formula  method  remark  estimated Tauc optical gap [eV]
amorphous Zr83Ba10Ta7 oxide  ML-r²SCAN with HSE06's shift  a learned potential made the glass; this method failed a lab check  5.1
amorphous Si55H45 oxide  ML-r²SCAN with HSE06's shift  a learned potential made the glass; this method failed a lab check  7.5
amorphous Ti56Hf26W18 oxide  ML-r²SCAN with HSE06's shift  a learned potential made the glass; this method failed a lab check  4.0
a-SiWOx (Si:W = 61:39)  ML-r²SCAN with HSE06's shift  a learned potential made the glass; this method failed a lab check  4.4
a-Ge–Sb–Se (45 at.% Ge, 16 at.% Sb and 39 at.% Se)  ML-r²SCAN with HSE06's shift  a learned potential made the glass; this method failed a lab check  0.5
amorphous silicon strontium lanthanum oxide (Sr/(Si+Sr+La) = 0.19, La/(Si+Sr+La) = 0.05)  ML-r²SCAN with HSE06's shift  a learned potential made the glass; this method failed a lab check  6.6
amorphous W64Fe23Ga13 oxide  ML-r²SCAN with HSE06's shift  a learned potential made the glass; this method failed a lab check  4.1
amorphous magnesium boron zirconium oxide (B/(Mg+B+Zr) = 0.11, Zr/(Mg+B+Zr) = 0.09)  ML-r²SCAN with HSE06's shift  a learned potential made the glass; this method failed a lab check  5.0
a-W–Ge–S (23 at.% W, 37 at.% Ge and 40 at.% S)  ML-r²SCAN with HSE06's shift  a learned potential made the glass; this method failed a lab check  1.5
a-TiTaPbOx (Ti:Ta:Pb = 59:34:7)  ML-r²SCAN with HSE06's shift  a learned potential made the glass; this method failed a lab check  4.1
a-In–S (6 at.% In and 94 at.% S)  ML-r²SCAN with HSE06's shift  a learned potential made the glass; this method failed a lab check  2.3
amorphous Hf43Al25La24Ta8 oxide  ML-r²SCAN with HSE06's shift  a learned potential made the glass; this method failed a lab check  5.3
a-B-Al-O-N (cation ratio B:Al = 64:36, N/(N+O) = 0.07)  ML-r²SCAN with HSE06's shift  a learned potential made the glass; this method failed a lab check  6.3
amorphous silicon magnesium titanium oxide (Mg/(Si+Mg+Ti) = 0.13, Ti/(Si+Mg+Ti) = 0.05)  ML-r²SCAN with HSE06's shift  a learned potential made the glass; this method failed a lab check  4.8
a-Al-B-Si-O-N (cation ratio Al:B:Si = 48:36:16, N/(N+O) = 0.55)  ML-r²SCAN with HSE06's shift  a learned potential made the glass; this method failed a lab check  4.8
amorphous Zr–As alloy (67 at.% Zr and 33 at.% As)  ML-r²SCAN with HSE06's shift  a learned potential made the glass; this method failed a lab check  2.9